Q: What does ML-DFT (r2SCAN) give for Pb9Ir7Sc2Lu3O32 (space group R3, No. 146)?
A: The B/G ratio is 2.2.

Task: estimate the ML-DFT (r2SCAN) result for Au2Pd8Ta (space group I41/a, No. 88).
Answer: DOS at EF 0.40 per eV per atom

Task: estimate the ML-hybrid DFT (HSE06) result for InGa2AsS3 (space group R3, No. 146).
Answer: predicted energy gap including spin-orbit interaction 2.0 eV

Task: estimate the ML-r2SCAN+rVV10 result for Mg2Ca3P2Te2 (space group R-3m, No. 166).
Answer: elastic modulus (E) 85 GPa